A fitted model's guesses (not calculations):

Compound	Space group	Case	Functional	Remark	Result
KBe4P3	P-43m	-	ML-HSE06	-	predicted band gap 1.40 eV
La9N2Y3	P-3m1	-	ML-r2SCAN	-	predicted band gap 0.00 eV
amorphous Y55Ga34Al11 oxide	-	-	ML-HSE06	a learned potential made the glass	predicted gap with tail states 4.76 eV
LiPb3SiSe4Cl3	P63	B on Se's site	an ML model of the study of a defect (r2SCAN, against HSE06's band edges, with one trapped carrier's self-interaction removed)	further charges may be stable	defect's formation energy in mid-gap, under the growth that favours it 2.89 eV
Hf2N2O	P1	B_N defect, Δμ at the growth limit of lowest defect ΔHf	ML-r2SCAN with HSE06 band edges	further charges may be stable	formation energy with Fermi level in mid gap 3.94 eV
(10-1) As4C12ClF31N12 surface	P1	-	ML-r2SCAN+rVV10	-	surface energy 0.12 J/m²
β-Al1.5In0.5O3/β-Ga2O3 on β-Al0.5Ga1.5O3(001)	-	-	an ML model of a dielectric-dependent hybrid with spin–orbit coupling	this method failed a lab check	electron barrier from the first layer into the second -0.77 eV
Ca2Cu4Ge13Ni3Y6	Pmm2	-	ML-r2SCAN	-	resistivity at 300 K 38.0 μΩ cm